Estimates, from a fitted model

# ML-estimated atomic volume [Å³ per atom]; ML-estimated bulk modulus K [gigapascals]
K3 Si11 = 22.2 57
Al9 Ru8 Zr26 = 19.68 123
C2 Hf1 = 11.00 216
Pa-3 Yb4P2Br3 = 27.1 39.6